Ca2WO5 in C2, No. 5; ML-r²SCAN; maximum thickness-mode electromechanical coupling coefficient k_t²: 9.84 %
Ba2Ni2SbIn in P-6m2, No. 187; ML-r2SCAN+rVV10; daylight transmittance of a 10 nm film: 44.6 %
Cu5Sb2 in Cmcm, No. 63; ML-r²SCAN; estimated E_gap with SO coupling: 0.00 eV
Ni14InSi in P4/mmm, No. 123; ML-r²SCAN; smallest principal plasma frequency: 3.85 eV
Fr3NaTe2O8 in P-3m1, No. 164; ML-r2SCAN shifted to the HSE06 gap; c-axis refractive index at 589 nm: 1.75
CsIn3Se5 in P21/c, No. 14; ML-r2SCAN+rVV10; magnetization M: 0.000 μB/atom
Ba5MgH6Se6O21 in P1, No. 1; ML-r2SCAN+rVV10; stiffness coefficient c66: 19.2 GPa
MoSe2 in R3m, No. 160, Ta incorporated on the Mo sublattice, at the allowed chemical potentials that minimize its formation energy; ML-r2SCAN+rVV10 with HSE06 band edges (remark: further charges may be stable); defect formation energy ΔHD,q (q = +2, EF = EV): 1.20 eV
Be2Fe2O5 in Ima2; ML-r²SCAN; magnon energy bandwidth: 105 meV
SmPSe in P4/nmm, No. 129; ML-r²SCAN; reflectivity (633 nm): 44.8 %
Ho3Cu4Si4 in Immm; ML-r²SCAN; stiffness coefficient c44: 81.2 GPa
BaCaTiO4 in I4mm, No. 107; ML-HSE; electronic polarizability: 12.3 Å³ per formula unit